Compound  Functional  Remark  Static dielectric constant
amorphous molybdenum-arsenic-tellurium-sulfur (7 at.% Mo, 17 at.% As, 73 at.% Te and 3 at.% S)  ML-DFT (r2SCAN)  a learned potential made the glass  30.2
amorphous Si85B11Y4 oxide  ML-DFT (r2SCAN)  a learned potential made the glass  4.09